| crystal | symmetry | system | theory | remark | result |
|---|---|---|---|---|---|
| silver gallium aluminum iodide (Ag$_3$GaAl$_2$I$_6$) | C2, monoclinic | V$_\text{Ag}$ defect | ML-DD-RSH-CAM | further charges may be stable | transition level above valence band (0/-1) 0.50 eV |
| potassium gadolinium beryllium fluoride (KGdBeF$_6$) | P2$_1$/m, monoclinic | (210) facet, from the bulk band edges | ML-r²SCAN | - | ionization energy 9.10 eV |
| Tl(0001) coating on CaWO$_4$(001) | - | - | ML-r2SCAN+rVV10 with HSE06 band edges | - | electron barrier 0.81 eV |
| Ca$_{12}$Ga$_3$Cu$_{11}$Pd$_5$ intermetallic | Pmc2$_1$, orthorhombic | - | ML-r²SCAN | - | estimated band gap 0.00 eV |
| a-Mg$_{0.6}$Bi$_{0.4}$O$_x$ | - | - | ML-r2SCAN with HSE06's shift | a learned potential made the glass; this method failed a lab check | estimated Tauc gap 3.29 eV |
| gallium vanadium nitride (GaVN$_3$) | Cc, monoclinic | - | ML-r2SCANh | without LO-TO splitting | highest zone-center phonon frequency 1159 cm-1 |
| amorphous silicon-nitrogen (77 at.% Si and 23 at.% N, ρ = 1.889 g/cm³) | - | - | ML-r2SCAN+rVV10 | a learned potential made the glass | Young's modulus 83 GPa |
| Ba$_4$B$_6$O$_{13}$ | I$\bar{4}$3m, cubic | - | ML-r²SCAN | - | static dielectric constant 8.5 |
| Ti$_{12}$Al$_2$NiPt intermetallic | P4/mbm, tetragonal | - | ML-r²SCAN | - | formation energy -0.32 eV/atom |
| Cu(001) on TiO2-ended BaTiO3(001) (cubic perovskite structure) | - | - | ML-r2SCAN+rVV10 with HSE06 band edges | - | electron barrier -0.03 eV |
| GeHF$_3$ | P2$_1$/c, monoclinic | - | ML-r²SCAN | - | mean electron effective mass 1.40 m_e |
| MgNbN2 | R-3m | - | ML-GGA-PBEsol | - | bulk modulus 232 GPa |
| potassium lanthanum iodide (KLaI$_4$) | P2/c, monoclinic | (110) facet | ML-r2SCAN+D4 | - | ionization energy 6.49 eV |
| MnFeF5 | Pnma | - | ML-r2SCAN+U | without LO-TO splitting | highest zone-center phonon frequency 610 cm-1 |
| ordered In$_{0.5}$Ga$_{0.5}$Sb | P$\bar{4}$m2, tetragonal | vanadium incorporated on the In sublattice, under the most favorable growth conditions for the defect | ML-r2SCAN+rVV10 with HSE06 band edges | further charges may be stable | formation energy with Fermi level in mid gap 1.21 eV |
| Ba$_6$Te$_5$O | C2/m, monoclinic | - | ML-r2SCAN+rVV10 | without LO-TO splitting | highest zone-center phonon frequency 224 cm-1 |